Surrogate-model predictions

Task: estimate the ML-predicted r2SCAN+rVV10 result for a rhombohedral Bi(01-12)/cubic SnTe(110) junction (remark: this method failed a lab check: work of separation).
Answer: separation work 0.4 J/m²

Task: estimate the ML-predicted r2SCAN+rVV10 result for an orthorhombic AuSn4(110)/hexagonal MgB2(10-11) junction.
Answer: separation work 1.5 J/m²

Q: What does ML-predicted r2SCAN+rVV10 give for Re(0001) on TaN(001) (rock salt structure) (remark: this method has passed no lab check, and failed one on pairs that react)?
A: The ideal work of separation (W_sep) is 3.8 J/m².

Q: What does ML-predicted r2SCAN+rVV10 give for a hexagonal Sr(10-10)/rhombohedral PdCoO2(0001) junction?
A: The separation work is 4.6 J/m².

Task: estimate the ML-predicted r2SCAN+rVV10 result for Pnma InSbS3(001) on Pnma BiCuS2(001).
Answer: separation work 0.3 J/m²

Task: estimate the ML-predicted r2SCAN+rVV10 result for a cubic NiAl(110)/cubic TbHg(110) junction.
Answer: separation work 2.4 J/m²

Task: estimate the ML-predicted r2SCAN+rVV10 result for a cubic LaMg(110)/monoclinic SrNb2O6(010) junction (remark: this method failed a lab check: work of separation).
Answer: separation work 1.9 J/m²

Task: estimate the ML-predicted r2SCAN+rVV10 result for P213 PtAl(111) on P-31m InSiTe3(0001) (remark: this method failed a lab check: work of separation).
Answer: separation work 1.5 J/m²

Q: What does ML-predicted r2SCAN+rVV10 give for a TaN(10-10) [P-62m]/hexagonal Re(10-11) junction?
A: The separation work is 4.7 J/m².

Q: What does ML-predicted r2SCAN+rVV10 give for a tetragonal AlGaAs2(112) [zincblende (110)]/orthorhombic LaGaO3(100) junction?
A: The separation work is 1.7 J/m².

Task: estimate the ML-predicted r2SCAN+rVV10 result for a tetragonal InGaSb2(100) [zincblende (110)]/cubic NaCl(110) junction.
Answer: separation work 0.2 J/m²

Task: estimate the ML-predicted r2SCAN+rVV10 result for a monoclinic TaON(111)/cubic NaCl(100) junction.
Answer: separation work 0.4 J/m²

Q: What does ML-predicted r2SCAN+rVV10 give for a monoclinic TaSe3(10-2)/orthorhombic AgCd2GaS4(100) junction (remark: this method failed a lab check: work of separation)?
A: The separation work is 0.3 J/m².

Task: estimate the ML-predicted r2SCAN+rVV10 result for C2/m TaAs2(20-1) on P42/nmc Nb4O5(101).
Answer: separation work 1.8 J/m²

Q: What does ML-predicted r2SCAN+rVV10 give for RuAl(110) on YAlO3(010) (orthorhombic perovskite type) (remark: this method failed a lab check: a work of adhesion's change between two substrates)?
A: The ideal work of separation (W_sep) is 2.4 J/m².

Q: What does ML-predicted r2SCAN+rVV10 give for P21/m PbTi3O7(100) on R-3c LaAlO3(10-14)?
A: The separation work is 1.1 J/m².

Q: What does ML-predicted r2SCAN+rVV10 give for a hexagonal Ti(10-11)/orthorhombic Ir2Si(100) junction?
A: The separation work is 6.3 J/m².

Q: What does ML-predicted r2SCAN+rVV10 give for Ni(111) on Ta2Si(101) (CuAl2 type) (remark: this method has passed no lab check, and failed one on pairs that react)?
A: The ideal work of separation (W_sep) is 4.4 J/m².

Q: What does ML-predicted r2SCAN+rVV10 give for Fm-3m Rh2P(110) on P-6m2 MoC(10-10)?
A: The separation work is 3.7 J/m².

Task: estimate the ML-predicted r2SCAN+rVV10 result for R-3m LiPb(01-12) on R-3 MgTiO3(01-12) (remark: this method failed a lab check: work of separation).
Answer: separation work 1.1 J/m²

Task: estimate the ML-predicted r2SCAN+rVV10 result for a TaN(10-10) [P-62m]/cubic TbHg(110) junction.
Answer: separation work 3.5 J/m²

Task: estimate the ML-predicted r2SCAN+rVV10 result for C2/m CoGe(001) on R-3m PdCoO2(0001).
Answer: separation work 4.3 J/m²

Task: estimate the ML-predicted r2SCAN+rVV10 result for a cubic LaS(100)/cubic ScNi2(111) junction.
Answer: separation work 2.3 J/m²

Q: What does ML-predicted r2SCAN+rVV10 give for Fm-3m LaTe(100) on Pbca HfO2(010) (remark: this method failed a lab check: work of separation)?
A: The separation work is 1.3 J/m².